Estimated by a model fitted to DFT

| compound | symmetry | case | method | remark | result |
|---|---|---|---|---|---|
| polar orthorhombic HfO2 | Pca21 | Cu atom at an interstitial site beside a La atom occupying a Hf site | estimated HSE06 | shallow levels aren't counted | thermodynamic charge transition level (0/-2) from the valence band 4.98 eV |
| 4H-SiC | - | O_C-Sn_C complex | surrogate HSE06 | shallow levels aren't counted | +2/0 level relative to the VBM 1.84 eV |
| α-Al2O3 | - | Sr at an Al site beside Hf on the Al site | estimated HSE06 | - | pair binding energy for a Fermi level at the conduction band's bottom -0.04 eV |
| monoclinic ZrO2 | P21/c | single In atom replacing Zr next to the Sc_Zr substitutional defect | surrogate HSE06 | shallow levels aren't counted | transition level for 0/-2 relative to the VBM 1.17 eV |